{"compound": "Ag3NdSb2O6", "space_group": "P-3m1", "method": "ML-DFT (r2SCAN)", "bulk modulus [GPa]": 63}
{"compound": "As1 Pd2 Se1", "space_group": "P21/c", "method": "ML-DFT (r2SCAN)", "bulk modulus [GPa]": 105}
{"compound": "C1 Fe2 Nb3 V1", "space_group": "Fd-3m", "method": "ML-DFT (r2SCAN)", "bulk modulus [GPa]": 205}
{"compound": "BaP8H22C14O4", "space_group": "P-1", "method": "ML-r²SCAN+rVV10", "bulk modulus [GPa]": 15.9}
{"compound": "YZn9Al2", "space_group": "I41/amd", "method": "ML-DFT (r2SCAN)", "bulk modulus [GPa]": 91}
{"compound": "B3 In2 La6 Na3 Te16", "space_group": "P21", "method": "ML-r²SCAN+rVV10", "bulk modulus [GPa]": 31.1}
{"compound": "B2 Eu1 N1 Rh2", "space_group": "I4/mmm", "method": "ML-DFT (r2SCAN)", "bulk modulus [GPa]": 202}
{"compound": "B1 Hf6 La2 Li1 Na2 O18", "space_group": "P3m1", "method": "ML-DFT (r2SCAN)", "bulk modulus [GPa]": 143}
{"compound": "Sc4NiGe", "space_group": "P4/mcc", "method": "ML-DFT (r2SCAN)", "bulk modulus [GPa]": 83}
{"compound": "La8Ge3Pt6Se6S6", "space_group": "I-4m2", "method": "ML-r²SCAN+rVV10", "bulk modulus [GPa]": 90}
{"compound": "Na2 O6 Ta1 W1", "space_group": "Pnma", "method": "ML-DFT (r2SCAN)", "bulk modulus [GPa]": 175}
{"compound": "Ag1 Mg2 S4 Ta1", "space_group": "I-42m", "method": "ML-DFT (r2SCAN)", "bulk modulus [GPa]": 57}
{"compound": "LaSc2Pd", "space_group": "P4/mmm", "method": "ML-DFT (r2SCAN)", "bulk modulus [GPa]": 58}
{"compound": "Pt12 Rh3 Zn1", "space_group": "P4/mmm", "method": "ML-DFT (r2SCAN)", "bulk modulus [GPa]": 257}
{"compound": "Ta6NiIr2", "space_group": "P4/mmm", "method": "ML-DFT (r2SCAN)", "bulk modulus [GPa]": 248}
{"compound": "Cr2 N1 Ti1", "space_group": "P4/nmm", "method": "ML-DFT (r2SCAN)", "bulk modulus [GPa]": 165}